Estimates for ideal, clean interfaces

| Compound | Functional | Work of separation [J/m²] |
|---|---|---|
| orthorhombic Ag2SO4(011) on top of tetragonal ZnGeAs2(110) | surrogate r2SCAN+rVV10 | 1.1 |
| C15 HfMo2(100) on top of rock-salt TbAs(100) | surrogate r2SCAN+rVV10 | 2.6 |